Estimates, from a fitted model

# ML-estimated bulk modulus [GPa]; ML-estimated volume per atom [Å³]; ML-estimated highest Γ-point phonon frequency [cm⁻¹]; ML-estimated formation enthalpy [eV atom⁻¹]
rhombohedral AlLi3Cl6 (R-3, no. 148) = 27.0 19.50 426 -2.03
CuGa2Gd2O7 = 152 12.36 727 -2.69
TiCO3 = 65 11.13 1365 -2.28
FeH2C2NBrF3 = 14.0 14.57 2695 -0.95
Eu0.99La0.01Pt2 = 145 18.98 174 -0.99
Sr4SbPO = 49.4 28.2 346 -1.74
Ge0.85Si0.15 = 78 22.2 403 -0.03
RbSrF3 = 42.7 20.1 324 -3.67
DyLi3Se3 = 41.4 21.0 325 -1.69
Sr2.43Fe0.47Mg0.12Al1.98Si2.99Ge0.01O12 = 126 11.96 1052 -3.29
CeZrSb = 69 27.1 190 -0.95
Sm0.25Ho2.75SbO3 = 99 18.58 540 -3.10
Nd5Cs2Si6H3O22 = 81 13.49 1632 -3.15
Ba3Mo0.75W0.25PO8.5 = 62 15.65 1134 -2.97
HgZn2 = 55 17.76 142 -0.01
AlCr2B = 176 10.91 731 -0.30